Estimates, from a fitted model

Columns: ML-estimated band-gap energy [eV]; ML-estimated microhardness [GPa]
PtGa2Rb3F2, 1.49 1.90
Ca2GeBi2O7, 3.26 4.71
Bi2Te2.39O0.61, 0.26 0.96
RbCu2BiS2.7Se0.3, 1.15 1.48
MoTl2Br6, 1.61 0.85
LiTaP2O8, 4.77 6.9
Dy1.9Sm0.1O3 (No. 206), 5.11 8.3
Ag2BaGeTe4 (No. 121), 0.90 1.33
Ba3Er2Ta4Te16, 0.38 1.79
Ag3TaSe4, 2.26 1.19
In0.8Ga0.2N, 1.26 8.8
Ba2BiGd3Te11Tl4, 0.86 1.26
PrP1.7S0.3H7O7, 6.03 1.84
Mg2Ge0.9Si0.1O4, 6.32 9.5
ZnH8Si0.03C2.97N2O6, 3.96 1.45
Ba0.62Sr1.38ZnWO6, 3.61 8.2